Neural-network predictions for materials that may not exist

formula; space group; system; theory; result
ordered Cd1.5Hg0.5Ni9C3(113) slab; P1, triclinic; -; ML-DFT-r2SCAN; work function Φ 4.73 eV
TaAl2O4N; Pnma, orthorhombic; at 300 K; ML-DFT-r2SCAN; lattice thermal conductivity κ_pure of isotopically pure material 13.6 W m⁻¹ K⁻¹